Machine-learning estimates, not calculations

* 4H-SiC (#186), iron interstitial paired with beryllium at the silicon position (Fe(i)–Be(Si)): estimated DFT-HSE06 (remark: shallow levels aren't counted) (+/0) donor level above the valence band 0.53 eV
* ferroelectric orthorhombic HfO2, nitrogen at the oxygen position paired with lutetium at the hafnium position (NO–LuHf): ML-predicted DFT-HSE06 (remark: shallow levels aren't counted) (2+/+) double donor level above the valence band 1.79 eV